Estimates for ideal, clean interfaces

[ML-estimated r²SCAN+rVV10] Fd-3m YRh2(110) on Pm-3m FeCo(110): work of separation = 3.47 J m⁻²
[ML-estimated r²SCAN+rVV10] Cmc21 Bi2GeO5(100) on Cmc21 Rb2S3(010): work of separation = 0.77 J m⁻²
[ML-estimated r²SCAN+rVV10] Ba(110) deposited on Si-terminated La2SiO5(010) (remark: this method failed a lab check: a work of adhesion's change between two substrates): work of separation = 0.88 J m⁻²
[ML-estimated r²SCAN+rVV10] P4/mmm TaRu(101) on Cmcm BaZnOS(110) (remark: this method failed a lab check: work of separation): work of separation = 2.69 J m⁻²
[ML-estimated r²SCAN+rVV10] P63/mmc CrSb(0001) on P-3m1 BaMg2Sb2(0001) (remark: this method failed a lab check: work of separation): work of separation = 1.18 J m⁻²
[ML-estimated r²SCAN+rVV10] Im-3m Ta(100) on Cmcm ZrGe2(001): work of separation = 3.48 J m⁻²
[ML-estimated r²SCAN+rVV10] Fe3C(010) [Pnma] with a W5Si3(110) [I4/mcm] overlayer: work of separation = 4.95 J m⁻²
[ML-estimated r²SCAN+rVV10] Ga(010) deposited on Ta-terminated tungsten carbide-type TaN(10−12) (remark: this method has passed no lab check, and failed one on pairs that react): work of separation = 3.39 J m⁻²
[ML-estimated r²SCAN+rVV10] RbLaO2(0001) [R-3m] with a Ba3P4(110) [Fdd2] overlayer: work of separation = 0.58 J m⁻²
[ML-estimated r²SCAN+rVV10] K(110) deposited on Al-terminated Nb2AlC(0001) (remark: this method has passed no lab check, and failed one on pairs that react): work of separation = 0.93 J m⁻²
[ML-estimated r²SCAN+rVV10] Pm-3m Sr3SnO(110) on I-42d CuInSe2(101) (remark: this method failed a lab check: work of separation): work of separation = 1.42 J m⁻²
[ML-estimated r²SCAN+rVV10] Pd(001) on GaN(11−20) (wurtzite structure) (remark: this method failed its lab check): work of separation = 2.3 J m⁻²